Estimates for ideal, clean interfaces

formula, functional, remark, work of separation (WoS) [J/m²]
Pm-3n V3Si(110) on Im-3m Nb(110), ML-r²SCAN+rVV10, -, 4.7
cubic TmAu(111) on top of cubic boron arsenide (110), ML-r²SCAN+rVV10, this method failed a lab check: work of separation, 2.1
Fm-3m MgS(100) on P63mc ZnO(10-10), ML-r²SCAN+rVV10, -, 1
cubic HoTl(110) on top of rhombohedral boron subarsenide (10-11), ML-r²SCAN+rVV10, this method failed a lab check: work of separation, 2.8
Pm-3m LuMg(100) on I4/mmm Gd2BiO2(101), ML-r²SCAN+rVV10, -, 2.7
C40 niobium digermanide (10-10) on top of α-BiTaO4(110), ML-r²SCAN+rVV10, this method failed a lab check: work of separation, 1.8
Fm-3m K2SnCl6(111) on Fm-3m Tl2PtCl6(111), ML-r²SCAN+rVV10, -, 0.3
Pnma PtGe(001) on Fdd2 PdF4(110), ML-r²SCAN+rVV10, this method failed a lab check: work of separation, 2.8
Pm-3m ScPd3(100) on P-3m1 CaI2(0001), ML-r²SCAN+rVV10, this method failed a lab check: work of separation, 0.6
γ′-Cu3Al(001) on top of Mn5Si3-type Y5Si3(10-10), ML-r²SCAN+rVV10, -, 2.8
cubic ScPt3(100) on top of cubic zirconium carbide (100), ML-r²SCAN+rVV10, -, 3
orthorhombic magnesium tetraboride (001) on top of PbFCl-type barium hydride chloride (001), ML-r²SCAN+rVV10, -, 0.6
R-3m LiPb(01-12) on F-43m LuNiSb(110), ML-r²SCAN+rVV10, this method failed a lab check: work of separation, 1.4
cubic calcium fluoride (110) on top of tetragonal magnesium hydride (110), ML-r²SCAN+rVV10, -, 0.7
cubic silicon(100) on top of cubic scandium fluoride (100), ML-r²SCAN+rVV10, -, 1
P3221 SiO2(10-10) on Cmcm KCuO2(110), ML-r²SCAN+rVV10, -, 0.6
Fm-3m SrS(100) on R-3m Sb2Te3(0001), ML-r²SCAN+rVV10, -, 0.3
orthorhombic copper germanium telluride (010) on top of tetragonal zirconia(001), ML-r²SCAN+rVV10, this method failed a lab check: work of separation, 0.3
P63/mmc Tc(0001) on R-3m RbErS2(10-14), ML-r²SCAN+rVV10, this method failed a lab check: work of separation, 1.3
orthorhombic scandium monosilicide (010) on top of cubic TbNiSb(110), ML-r²SCAN+rVV10, this method failed a lab check: work of separation, 2.1
bcc vanadium(100) on top of CsCl-type NdZn(110), ML-r²SCAN+rVV10, -, 2.9
B2 TbMg(111) on top of C15 YRh2(111), ML-r²SCAN+rVV10, -, 3.5
Pm-3m ScRh3(100) on P4/nmm Bi2OS2(001), ML-r²SCAN+rVV10, this method failed a lab check: work of separation, 2.8
C2/m Gd3BiO3(100) on F-43m GaAs(100), ML-r²SCAN+rVV10, -, 1.1
orthorhombic Y4C5(010) on top of rhombohedral yttrium oxyfluoride (0001), ML-r²SCAN+rVV10, this method failed a lab check: work of separation, 1.2
WC-type molybdenum phosphide (0001) on top of cubic PtSn2(110), ML-r²SCAN+rVV10, -, 3.4
tantalum nitride (10-10) (P-6m2) on top of tetragonal iron(II) fluoride (001), ML-r²SCAN+rVV10, this method failed a lab check: work of separation, 1.2
cubic TbHg(100) on top of hexagonal Hf5Ge3(10-10), ML-r²SCAN+rVV10, -, 3.1
P63/mmc Cd(0001) on Pm-3m YPd3(100), ML-r²SCAN+rVV10, -, 2.7
Pm-3m LiTl(111) on Fm-3m CaO(100), ML-r²SCAN+rVV10, this method failed a lab check: work of separation, 0.9
tetragonal Mo3B2(110) on top of antiperovskite Ti3InN(100), ML-r²SCAN+rVV10, -, 4.7
P-6m2 WC(11-20) on P-3m1 Er2O2Se(01-11), ML-r²SCAN+rVV10, this method failed a lab check: work of separation, 1.6